Machine-learning estimates, not calculations

According to ML-predicted r2SCAN+rVV10, Cmcm TiSi2(010) on I41/a BaWO4(001) (remark: this method failed a lab check: work of separation) has a work of separation of 1.38 J/m². According to ML-predicted r2SCAN+rVV10, Fd-3m YPt2(111) on top of P-6m2 molybdenum monocarbide (10-10) has a work of separation of 3.9 J/m². At the ML-predicted r2SCAN+rVV10 level, Fm-3m nickel disilicide (111) on top of Immm CsS(010) (remark: this method failed a lab check: work of separation) shows a work of separation of 0.66 J/m². At the ML-predicted r2SCAN+rVV10 level, Al(001) on Al2SiO5(001) (andalusite structure) (remark: this method failed a lab check: a work of adhesion's change between two substrates) shows a work of separation of 0.84 J/m². At the ML-predicted r2SCAN+rVV10 level, P-6m2 tantalum nitride (10-10) on top of I41/amd dimolybdenum nitride (100) shows a work of separation of 3.83 J/m². At the ML-predicted r2SCAN+rVV10 level, Fm-3m calcium(100) on top of Fm-3m potassium oxide (111) (remark: this method failed a lab check: work of separation) shows a work of separation of 0.53 J/m². According to ML-predicted r2SCAN+rVV10, P4/mmm titanium aluminide (101) on top of Cmcm Ca3VN3(010) (remark: this method failed a lab check: work of separation) has a work of separation of 1.87 J/m². At the ML-predicted r2SCAN+rVV10 level, Fd-3m MgRh2O4(110) on top of Fm-3m barium fluoride (110) shows a work of separation of 1.37 J/m². At the ML-predicted r2SCAN+rVV10 level, P6222 tantalum digermanide (0001) on top of I4/mcm Mo5Ge3(110) shows a work of separation of 3.64 J/m². At the ML-predicted r2SCAN+rVV10 level, P63/mmc holmium(10-10) on top of Pm-3m ThRh3(110) shows a work of separation of 4.51 J/m². According to ML-predicted r2SCAN+rVV10, R-3 MgPSe3(0001) on R-3m KPrO2(0001) has a work of separation of 0.35 J/m². According to ML-predicted r2SCAN+rVV10, Pm-3m NdZn(100) on top of P63mc molybdenum mononitride (10-10) has a work of separation of 3.19 J/m².